Nb3DyO4(01-18) surface (R-3m, #166)
functional: ML-r2SCAN
work function Φ: 2.89 eV

Rb4CaTl4PdF12(201) surface (P4/mnc, #128)
functional: ML-r2SCAN+rVV10
specific surface energy: 0.40 J/m²